Q: What does ML-r2SCAN+rVV10 give for 1L antimonene/Fe (110)?
A: The work of adhesion W$_{adh}$ for rigid separation is 1.65 J/m2.

Q: What does ML-r2SCAN+rVV10 give for a (010) slab of AgGaSrSe$_3$ (Cmcm) (from the bulk band edges)?
A: The ionization potential is 4.55 eV.

Task: estimate the ML-HSE result for BiLu$_2$O$_2$F$_5$ (Pnma).
Answer: estimated bandgap 5.59 eV

Task: estimate the ML-r2SCAN+rVV10 result for AuGe2Te2 (C2/c).
Answer: bulk modulus 45.9 GPa

Q: What does ML-r²SCAN give for Te$_{0.51}$La$_{0.49}$O$_{1.75}$ glass (remark: a learned potential made the glass)?
A: The energy of formation (E$_{form}$) is -2.38 eV/atom.

Task: estimate the ML-r2SCAN+rVV10 with HSE06 band edges result for substitutional Tl on the Cu site in ordered CuGaTe$_{1.5}$S$_{0.5}$ (C2) (remark: further charges may be stable).
Answer: trap level E$_t$ − E$_v$ (+/0) 0.87 eV

Task: estimate the ML-r²SCAN result for ordered Na$_{0.5}$K$_{1.5}$ZnSn (Pm).
Answer: m$_e$* 0.71 mₑ

Q: What does ML-HSE06+SOC give for In0.6875Al0.3125P/In0.3125Al0.5Ga0.1875As on GaSb(001) (remark: this method failed a lab check)?
A: The VBO (In$_{0.6875}$Al$_{0.3125}$P − In$_{0.3125}$Al$_{0.5}$Ga$_{0.1875}$As) is -0.25 eV.

Q: What does ML-HSE06+SOC give for GaAs/AlAs0.6875Sb0.3125 on InP(001) (remark: this method failed a lab check)?
A: The CBO (AlAs$_{0.6875}$Sb$_{0.3125}$ − GaAs) is 0.51 eV.

Task: estimate the ML model of a dielectric-dependent hybrid+SOC result for the SrZrO$_3$/Ca$_{0.5}$Sr$_{0.5}$ZrO$_3$ heterojunction on a (001) Sr$_{0.5}$Pb$_{0.5}$SnO$_3$ substrate (remark: this method failed a lab check).
Answer: VBO (SrZrO$_3$ − Sr$_{0.5}$Ca$_{0.5}$ZrO$_3$) -0.01 eV

Q: What does ML-r²SCAN give for ordered Sr$_{0.5}$Ca$_{0.5}$PdSn (R3m)?
A: The rigidity modulus is 21.1 GPa.

Q: What does ML-HSE give for substitutional vanadium on the Nb site in NbGaBa$_2$O$_6$ (Fm$\bar{3}$m) (remark: further charges may be stable)?
A: The trap level E$_t$ − E$_v$ (0/-) is 2.46 eV.

Q: What does ML-r²SCAN give for a neutral Se vacancy defect in Ca$_{15}$PoSe$_{14}$ (Immm) (Se-rich)?
A: The E$_f$ is 5.11 eV.

Q: What does ML-r2SCAN+rVV10, with HSE06's ε∞ give for Cd$_4$MnTe$_6$Se$_8$ (P$\bar{4}$2$_1$m)?
A: The low-frequency dielectric constant is 15.1.

Task: estimate the ML-r²SCAN result for a (01$\bar{1}$8) slab of Y$_2$NaAsS$_2$ (R$\bar{3}$m).
Answer: ionization potential 4.38 eV

Q: What does ML-HSE give for PbHfZnAs3 (P21/m)?
A: The estimated bandgap is 0.00 eV.

Q: What does an ML model of a dielectric-dependent hybrid+SOC give for β-In0.25Ga1.75O3/β-Al1.25In0.25Ga0.5O3 on β-AlGaO3(010) (remark: this method failed a lab check)?
A: The CBO (β-Al$_{1.25}$In$_{0.25}$Ga$_{0.5}$O$_3$ − β-In$_{0.25}$Ga$_{1.75}$O$_3$) is 1.04 eV.

Q: What does an ML model of the study of adsorption in HSE06+D4 (starting from r2SCAN's structures) give for a (010) slab of BiPbIn (Imm2)?
A: The energy of adsorption of hydrogen from D4-corrected HSE06 is 0.46 eV.

Q: What does ML-r²SCAN give for Rb8AuF6 (P-3)?
A: The formation enthalpy is -2.26 eV/atom.

Q: What does ML-r2SCAN+rVV10 give for Zn$_3$RaSe$_4$ (P3$_1$21)?
A: The bulk modulus is 51.3 GPa.

Q: What does ML-r2SCAN+U give for ScIn2VO6 (R3) (at 300 K)?
A: The isotope-pure lattice thermal conductivity (LTC) is 7.9 W/mK.

Task: estimate the ML-r2SCAN with hybrid band edges result for amorphous GaNdO3 on monolayer MoTe2 (remark: a learned potential made the glass; this method failed a lab check; 4f levels left out).
Answer: CBO (GaNdO$_3$ − MoTe$_2$) 1.87 eV

Task: estimate the ML-r²SCAN result for the (001) surface of LiMg2GaS4 (I-42m) (from the bulk band edges).
Answer: ionization potential 6.72 eV

Q: What does ML-r2SCAN+rVV10 give for P63/mmc Zr(10-11) on P4/mcc TaTe4(100) (remark: this method failed a lab check)?
A: The work of interfacial separation is 2.36 J/m2.